Formula & Space group & Case & Method & Remark & Result \\
\hline
monolayer SnSe2 on In(001) & - & - & ML-r²SCAN+rVV10 with HSE06 band edges & this method failed a lab check & n-type SBH 0.05 eV \\
chalcopyrite MnSnAs$_{2}$ & - & - & ML-r²SCAN+rVV10 & without LO-TO splitting & ω$_{max}$(Γ) 239 cm^-1 \\
Sc$_{5}$Si$_{3}$ contact on Si(001), with N segregation & - & - & ML-r2SCAN & - & interfacial energy per unit area (γ$_{int}$) 0.21 J/m² \\
GaSb$_{0.9375}$As$_{0.0625}$/Al$_{0.4375}$Ga$_{0.5625}$As$_{0.75}$Sb$_{0.25}$ interface grown on GaAs(001) & - & - & ML-HSE06 + SOC & this method failed a lab check & valence-band offset (GaAs$_{0.0625}$Sb$_{0.9375}$ minus Al$_{0.4375}$Ga$_{0.5625}$As$_{0.75}$Sb$_{0.25}$) 0.94 eV \\
MgSb$_{8}$ & R$\bar{3}$ & (01$\bar{1}$2) facet & ML-r2SCAN & - & surface energy γ 0.35 J/m² \\
interface between Zr and a-ZrO$_{2}$ & - & - & ML-r2SCAN & a learned potential made the glass & unrelaxed work of separation 4.24 J/m² \\
Sr$_{3}$AlHfTaO$_{9}$ & P3c1 & (10$\bar{1}$0) facet & ML-r2SCAN & - & surface energy γ 1.42 J/m² \\
melt-quenched amorphous Si-B-Sr-O-N (cation ratio Si:B:Sr = 73:15:12, N/(N+O) = 0.49) & - & - & ML-r²SCAN+rVV10 & a learned potential made the glass & mass density 2.85 g/cm3 \\
I41/amd YSi2(001) on I-4 ZnGa2Se4(100) & - & - & ML-r²SCAN+rVV10 & this method failed a lab check & interface separation energy 0.73 J/m² \\
Pt$_{6}$InSb & Fm$\bar{3}$m & - & ML-r2SCAN & - & plasma frequency 2.26 eV \\
ZrAs contact on SiGe(110) & - & - & ML-r2SCAN & - & interfacial energy per unit area (γ$_{int}$) 1.00 J/m² \\
Sr(O$_{2}$)F$_{4}$ & P$\bar{1}$ & - & ML-r²SCAN+rVV10 & - & hole effective mass 7.8 m_0 \\
ZnAg$_{5}$S$_{8}$ & F$\bar{4}$3m & - & ML-r2SCAN & - & heat of formation -0.12 eV atom⁻¹ \\
Ir$_{6}$Ga$_{5}$Al & Immm & (105) facet & ML-r2SCAN & - & WF 5.04 eV \\
Sr$_{2}$TeS & R$\bar{3}$m & - & ML-HSE06 & - & predicted VBM–CBM gap 2.36 eV \\
Ba$_{3}$CaSi$_{2}$ & Ibam & T = 300 K & ML-r2SCAN & - & monoisotopic lattice thermal conductivity 1.15 W/(m·K) \\